Estimates from a network trained on simulations for known or invented materials:

ML-r2SCAN meta-GGA gives Li6U2ZrC6 (lithium uranium zirconium carbide) (space group No. 162) an E_form (SOC) of -0.2 eV per atom. ML-r²SCAN+U predicts that NaCu2GdF8 (sodium copper gadolinium fluoride) (space group No. 5) has a predicted Eg^dir of 2.9 eV. ML-HSE06, of the electrons alone, at long wavelengths gives KCWO3F4 (space group No. 2) a n_max − n_min of 0.13. ML-r2SCAN meta-GGA predicts that the Mg-Cu-Zn compound Mg4Cu2Zn3 (space group No. 12) has a minimum unscreened plasma frequency of 5.8 eV. ML-r²SCAN+U shifted to the HSE06 gap predicts that KFeSe2O6 (space group No. 122) has a direct-transition absorption onset at α = 10 × 10⁴ cm⁻¹ of 3.9 eV. ML-r2SCAN meta-GGA predicts that Ti4AuOSn (space group No. 63) has a cohesive energy per atom with spin-orbit coupling (SOC) of 5.1 eV per atom. ML-HSE06 hybrid DFT gives the (010) facet of potassium pentaselenide (space group No. 9) (from the bulk band edges) an EA of 3.3 eV. ML-r²SCAN with HSE06 band edges predicts that Nb3Ga on CdTe(110) (remark: this method failed a lab check) has an EF − Ev at the interface of 1.2 eV. ML-r2SCAN meta-GGA gives Zr2SnSi2 (zirconium tin silicide) (space group No. 166) an ωp,max of 4.2 eV. ML-r2SCAN meta-GGA predicts that the Y-Ir compound Y13Ir2 (space group No. 130) has an ωp,max of 1.6 eV. ML-r²SCAN+rVV10 gives a film of Cr2AlC(0001) on Dy(0001) a work function difference (Cr2AlC minus Dy) of 1.3 eV. ML-r2SCAN meta-GGA predicts that the Zn-In-Pt-Au compound Zn2In4PtAu (space group No. 139) has a ρ_calc of 10 g cm⁻³. ML-r2SCAN meta-GGA predicts that V3Pt2Bi (space group P4/mmm) has a solar energy absorption of an opaque layer of 41 %. ML-r2SCAN meta-GGA gives Lu3PC (space group Pm-3m) a hydrostatic bulk modulus of 105 GPa. ML-r2SCAN meta-GGA gives CuCa2F6 (copper calcium fluoride) (space group No. 136) an energy offset ΔE to the next same-spin valence band of 0.00 eV. ML-r²SCAN shifted to the HSE06 gap gives Zr3Ac2TeSe8 (space group No. 29) a refractive index nc at 589 nm of 3.7.